Estimated by a model fitted to DFT

When Mo on W's site next to Re on W's site in 2H-WSe2 (P63/mmc) is calculated with ML-HSE, the complex binding energy for neutral defects (energy cost of separating the pair) is -0.12 eV.

When Ti-site Sn complexed with O-site Te in anatase titania is calculated with ML-predicted HSE, the complex binding energy for Sn_{Ti}× + Te_{O}•••• -> (Sn_{Ti}–Te_{O})•••• (energy cost of separating the pair) is 0.08 eV.

We ran ML-predicted HSE on Ga-site Ca complexed with Ga-site Y in monoclinic gallium(III) oxide and found that its complex binding energy for neutral defects (energy cost of separating the pair) is 0.09 eV.

We ran estimated HSE on substitutional In complexed with substitutional Zn in diamond cubic silicon and found that its complex binding energy for In_{Si}′ + Zn_{Si}× -> (In_{Si}–Zn_{Si})′ (energy cost of separating the pair) is 1.09 eV.